{"formula": "amorphous As29Sb12S59", "xc": "ML-r²SCAN+D3", "remark": "a learned potential made the glass", "formation energy [eV/atom]": -0.1}
{"formula": "amorphous gallium-germanium-silicon-sulfur (13 at.% Ga, 19 at.% Ge, 17 at.% Si and 51 at.% S)", "xc": "ML-r²SCAN+D3", "remark": "a learned potential made the glass", "formation energy [eV/atom]": -0.4}
{"formula": "amorphous Si19Y16.6Al4.8O38.8N20.9", "xc": "ML-DFT (r2SCAN)", "remark": "a learned potential made the glass", "formation energy [eV/atom]": -2.6}
{"formula": "amorphous Sr-Al-Si-O (cation ratio Sr:Al:Si = 55:27:18)", "xc": "ML-DFT (r2SCAN)", "remark": "a learned potential made the glass", "formation energy [eV/atom]": -3.2}
{"formula": "amorphous Ta21Si7.2Sc4.6O53.7N13.4", "xc": "ML-DFT (r2SCAN)", "remark": "a learned potential made the glass", "formation energy [eV/atom]": -2.6}
{"formula": "amorphous Si-Y-Al-O (cation ratio Si:Y:Al = 56:35:9)", "xc": "ML-DFT (r2SCAN)", "remark": "a learned potential made the glass", "formation energy [eV/atom]": -3.2}
{"formula": "amorphous Ga9Si3Se76S12", "xc": "ML-r²SCAN+D3", "remark": "a learned potential made the glass", "formation energy [eV/atom]": -0.1}
{"formula": "amorphous Si57La31Al12 oxynitride with 21% N", "xc": "ML-DFT (r2SCAN)", "remark": "a learned potential made the glass", "formation energy [eV/atom]": -2.8}
{"formula": "amorphous Ga89Sr11 oxynitride with 26% N", "xc": "ML-DFT (r2SCAN)", "remark": "a learned potential made the glass", "formation energy [eV/atom]": -1.9}
{"formula": "amorphous gallium-silicon-arsenic-antimony-selenium (35 at.% Ga, 4 at.% Si, 34 at.% As, 17 at.% Sb and 10 at.% Se)", "xc": "ML-r²SCAN+D3", "remark": "a learned potential made the glass", "formation energy [eV/atom]": -0.2}
{"formula": "amorphous Ta47As29Y24 oxynitride with 40% N", "xc": "ML-DFT (r2SCAN)", "remark": "a learned potential made the glass", "formation energy [eV/atom]": -2.1}
{"formula": "amorphous Mg-La-Y-O (cation ratio Mg:La:Y = 67:18:15)", "xc": "ML-DFT (r2SCAN)", "remark": "a learned potential made the glass", "formation energy [eV/atom]": -3.0}